Machine-learning estimates, not calculations

IrSi(010)/Nb₄AlC₃(0001) stack / ML-estimated r²SCAN+rVV10 / work of separation (WoS): 4.83 J m⁻²
P-31c Ti6O(0001) on Pnma YF3(010) / ML-estimated r²SCAN+rVV10 (remark: this method failed a lab check: work of separation) / work of separation (WoS): 1.05 J m⁻²
Mg(0001)/cubic CdS(111)A stack / ML-estimated r²SCAN+rVV10 (remark: this method failed a lab check: work of separation) / work of separation (WoS): 0.96 J m⁻²
P212121 BaSiO3(001) on P21/c La2Si2O7(001) / ML-estimated r²SCAN+rVV10 / work of separation (WoS): 0.98 J m⁻²
Cmcm SrSn(010) on I4/mmm Gd2BiO2(101) / ML-estimated r²SCAN+rVV10 / work of separation (WoS): 0.9 J m⁻²
Nb₃Al₂C(100)/TaB₂(101̄2) stack / ML-estimated r²SCAN+rVV10 / work of separation (WoS): 4.03 J m⁻²
CoAl(110)/Bi₂In₄S₉(100) stack / ML-estimated r²SCAN+rVV10 (remark: this method failed a lab check: work of separation) / work of separation (WoS): 1.25 J m⁻²
fcc Co(110)/Ti₂InN(0001) stack / ML-estimated r²SCAN+rVV10 / work of separation (WoS): 4.75 J m⁻²
Hf₅Ge₃(101̄1)/TlBr(110) stack / ML-estimated r²SCAN+rVV10 (remark: this method failed a lab check: work of separation) / work of separation (WoS): 1.2 J m⁻²
Ag(111)/AgLaOS(001) stack / ML-estimated r²SCAN+rVV10 (remark: this method failed a lab check: work of separation) / work of separation (WoS): 1.41 J m⁻²
Mg(101̄0)/Lu(101̄1) stack / ML-estimated r²SCAN+rVV10 / work of separation (WoS): 2 J m⁻²
Fm-3m Al(100) on Fm-3m Au(110) / ML-estimated r²SCAN+rVV10 / work of separation (WoS): 2.81 J m⁻²